formula & space group & case & theory & remark & result \\
\hline
Sn in Ru at 900 K & - & - & ML-r²SCAN & - & free energy of grain boundary segregation -0.68 eV \\
SnC2H6F2 & P21/c & (11-1) surface & ML-r2SCAN+rVV10 & - & surface energy per unit area 0.14 J m⁻² \\
In$_{2}$O$_{3}$-Ga$_{2}$O$_{3}$-SnO$_{2}$ glass (22.4 mol% Ga$_{2}$O$_{3}$ and 13.1 mol% SnO$_{2}$, balance In$_{2}$O$_{3}$) & - & - & ML-r²SCAN & a learned potential made the glass & static relative permittivity 15.2 \\
amorphous Ga36Se64 & - & - & ML-HSE06 & a learned potential made the glass & predicted band gap E$_{g}$ excluding band-tail states 2.38 eV \\
BiOF & P-6, #174 & - & ML-r²SCAN & - & average LTC at 300 K excluding isotope scattering, from r2SCAN Boltzmann transport calculations 2.14 W m-1 K-1 \\
CdIn$_{2}$SnSb$_{4}$ & I-42m, #121 & - & ML-HSE06 & - & predicted bandgap energy 0.27 eV \\
RhTeCl & C2/m, #12 & - & ML-r²SCAN & - & ion-clamped dielectric constant (r²SCAN) 9.6 \\
Hf$_{5}$Sn$_{4}$ & P6$_{3}$/mcm, #193 & (0001) surface & ML-r²SCAN & - & work function 3.84 eV \\
Mn$_{5}$RhAs$_{3}$ & Amm2, #38 & - & ML-r²SCAN & - & predicted bandgap energy 0.00 eV \\
LaCoTeO$_{6}$ & Imm2, #44 & calculated at 300 K & ML-r2SCAN+U & - & isotopically pure lattice thermal conductivity 8.7 W m-1 K-1 \\
SrNb$_{2}$O$_{6}$ & P1, #1 & Sr diffusion via vacancies, ion charge: 2, path: the easiest & ML-HSE06 on a learned potential's paths & - & migration barrier 3.14 eV \\
TiSi & Fm-3m, #225 & - & ML-r2SCAN, quasi-harmonic to first order & - & r2SCAN-calculated average linear thermal expansivity at T = 300 K 8.0 10⁻⁶/K \\
PbGa$_{2}$S$_{4}$ & Fddd, #70 & - & ML-r2SCAN+rVV10 & - & average LTC at 300 K excluding isotope scattering, from r2SCAN Boltzmann transport calculations 1.02 W m-1 K-1 \\
Hf$_{3}$Mn$_{3}$Mo$_{5}$O$_{24}$ & P-1, #2 & - & ML-r2SCAN+U & without LO-TO splitting & highest phonon wavenumber at q = 0 (without LO–TO splitting) 987 cm^-1 \\
largely disordered Ti on amorphous ZrO2 & - & - & ML-r²SCAN & a learned potential made the glass & unrelaxed W$_{ad}$ 5.09 J m⁻² \\
Pm-3m LaCd(100) on Fm-3m SnTe(100), fit 2 & - & - & ML-r2SCAN+rVV10 & this method failed a lab check & separation work 2.00 J m⁻² \\
Se$_{61}$Ge$_{20}$Te$_{19}$ glass & - & - & ML-r2SCAN+D3 & a learned potential made the glass & formation energy per atom (ΔE$_{f}$) -0.08 eV atom⁻¹ \\
MnRu$_{3}$Ge$_{8}$ & P4/mmm, #123 & - & ML-r²SCAN & - & modulus of rigidity (G) 67 GPa \\
β-Al$_{0.75}$In$_{0.5}$Ga$_{0.75}$O$_{3}$/β-AlGaO$_{3}$ heterojunction, coherently strained to (−201)-oriented β-Al$_{0.5}$In$_{0.25}$Ga$_{1.25}$O$_{3}$ & - & - & an ML model of a dielectric-dependent hybrid+SOC & this method failed a lab check & conduction band offset (β-AlGaO$_{3}$ relative to β-Al$_{0.75}$In$_{0.5}$Ga$_{0.75}$O$_{3}$) 0.56 eV \\
CdIn$_{2}$GeN$_{4}$ & I-42m, #121 & calculated at 300 K & ML-r²SCAN & - & isotopically pure lattice thermal conductivity 38 W m-1 K-1 \\
amorphous Si20Ga12Se68 & - & - & an ML model of a learned potential & - & mass per unit volume 3.58 g cm⁻³ \\
Ba$_{2}$Cu(HSeO$_{3}$)$_{2}$(SeO$_{3}$)$_{2}$ & P-1, #2 & - & ML-r2SCAN+rVV10 & - & predicted bandgap energy 1.83 eV \\
HfO$_{2}$-doped GeO$_{2}$ glass (12 mol% HfO$_{2}$) & - & - & ML-r2SCAN with HSE06's shift & a learned potential made the glass; this method failed a lab check & predicted band gap energy by the Tauc method 4.90 eV \\
amorphous Ge47Sc28Zr22Nb3 oxide & - & - & ML-r2SCAN+rVV10 & a learned potential made the glass & density (d) 4.48 g cm⁻³ \\